Machine-learning estimates, not calculations

ML-estimated HSE06 predicts that the F_C substitutional defect with substitutional B on the C site as its nearest neighbour in 4H-SiC (remark: shallow levels aren't counted) has a position of the +2/0 level above the VBM of 1.41 eV.
ML-predicted HSE06 predicts that the Ti_Hf-W_Hf complex in monoclinic HfO2 has a reaction energy gain for Ti_Hf(-2) + W_Hf(-1) → Ti_Hf–W_Hf(-3) of -0.37 eV.